Estimates from a network trained on simulations for known or invented materials (not simulated directly)

With ML-r²SCAN, we obtain for Mn3CuBIr3Pd [Pmmm] a figure of merit ρλ along the optimal transport axis of 13.7 ×10⁻¹⁶ Ω m². With ML-r²SCAN, we obtain for HfSe [P63/mmc] a figure of merit ρλ along the optimal transport axis of 25.1 ×10⁻¹⁶ Ω m². With ML-r²SCAN, we obtain for Ba2Ni30Pt3Rh5 [F222] a figure of merit ρλ along the optimal transport axis of 13.2 ×10⁻¹⁶ Ω m². Calculations on Sr2YZn4P4 [Immm] with ML-r²SCAN yield a figure of merit ρλ along the optimal transport axis of 18.6 ×10⁻¹⁶ Ω m². With ML-r²SCAN, we obtain for CaSc2AlO [P4/mmm] a figure of merit ρλ along the optimal transport axis of 18.7 ×10⁻¹⁶ Ω m². With ML-r²SCAN, we obtain for Pt2InSn [P-6m2] a figure of merit ρλ along the optimal transport axis of 8.7 ×10⁻¹⁶ Ω m². Calculations on Ti2VGaC [P-4] with ML-r²SCAN yield a figure of merit ρλ along the optimal transport axis of 44.7 ×10⁻¹⁶ Ω m². Calculations on CoScTe2 [Cmce] with ML-r2SCAN+rVV10 yield a figure of merit ρλ along the optimal transport axis of 45.4 ×10⁻¹⁶ Ω m².